Surrogate-model predictions

According to surrogate r2SCAN+rVV10, orthorhombic ZrSi(010) deposited on cubic Ni3Si(110) has an interface separation energy of 4.12 J/m2.

At the surrogate r2SCAN+rVV10 level, trigonal La2O3(0001) deposited on rhombohedral RbHoS2(11-20) shows an interface separation energy of 0.8 J/m2.

According to surrogate r2SCAN+rVV10, hexagonal SrPd5(0001) deposited on trigonal MgO2H2(0001) (remark: this method failed a lab check: work of separation) has an interface separation energy of 0.61 J/m2.

At the surrogate r2SCAN+rVV10 level, tetragonal InBi(001) deposited on tetragonal BiOI(001) (remark: this method failed a lab check: work of separation) shows an interface separation energy of 0.2 J/m2.

According to surrogate r2SCAN+rVV10, C2/m Pt3Si(11-1) on P-62m TaN(11-20) has an interface separation energy of 1.86 J/m2.

According to surrogate r2SCAN+rVV10, trigonal PtTe2(0001) deposited on monoclinic TaAs2(20-1) has an interface separation energy of 0.65 J/m2.

According to surrogate r2SCAN+rVV10, cubic PrMg(111) deposited on cubic HfIr3(111) has an interface separation energy of 3.72 J/m2.

At the surrogate r2SCAN+rVV10 level, cubic CuAu3(111) deposited on hexagonal Pd2Si(11-21) shows an interface separation energy of 2.49 J/m2.

At the surrogate r2SCAN+rVV10 level, the CoAl(110)/ZrN(001) interface (remark: this method has passed no lab check, and failed one on pairs that react) shows a work of interfacial separation per unit area of 2.75 J/m2.

At the surrogate r2SCAN+rVV10 level, the Sc(0001)/MoO2(−101) interface (remark: this method has passed no lab check, and failed one on pairs that react) shows a work of interfacial separation per unit area of 3.96 J/m2.

At the surrogate r2SCAN+rVV10 level, cubic ScAl3(111) deposited on cubic Pd(111) shows an interface separation energy of 4.41 J/m2.

According to surrogate r2SCAN+rVV10, Im-3m Fe(100) on Pnma SrZnO2(001) (remark: this method failed a lab check: work of separation) has an interface separation energy of 1.93 J/m2.